compound; symmetry; case; theory; mean in-plane tensile surface stress [N/m]
La₃Se₂S (112) surface; I4/mmm, #139; -; ML-DFT (r2SCAN); 1.28
Pt₁₀Cu₄Co₃In₂Al₅ (102) surface; I4/mmm, #139; -; ML-DFT (r2SCAN); 2.72
Ni₅V (010) surface; Cmmm, #65; -; ML-DFT (r2SCAN); 2.20
Ti₂Sr₁₅Si₃O₂₅ (101) surface; P1̄, #2; -; ML-DFT (r2SCAN); 0.38
tetrapalladium sulfide (001) surface; P4̄2₁c, #114; -; ML-DFT (r2SCAN); 1.42
W₃RhNi₇La₂ (101̄) surface; P1, #1; -; ML-DFT (r2SCAN); 1.93
Mo₄AsTe₂S (111) surface; P2/m, #10; -; ML-r²SCAN+rVV10; 0.83
Co₁₅Ga₁₂Ca₁₂Sb (100) surface; Fmm2, #42; -; ML-DFT (r2SCAN); 0.68
SnCa3Te4; Pmmm; (001) surface; ML-r²SCAN+rVV10; 0.14
SnPt₂Hg₃ (101) surface; P4/mmm, #123; -; ML-DFT (r2SCAN); 1.18
RuV₂ZrRa₂O₉ (110) surface; C2, #5; -; ML-r²SCAN+U; 0.07
selenium trioxide (111) surface; P2₁/c, #14; -; ML-r²SCAN+rVV10; 0.14
Mg2Mn3O8; C2/m; (10-1) surface; ML-r²SCAN+U; 1.11
Ir5La7; I4mm; (110) surface; ML-DFT (r2SCAN); 0.96
Sn₂Pd₂Sc (311̄) surface; C2/m, #12; -; ML-DFT (r2SCAN); 1.60
Mn₆PdTe₈ (112̄0) surface; R3̄, #148; -; ML-DFT (r2SCAN); 0.60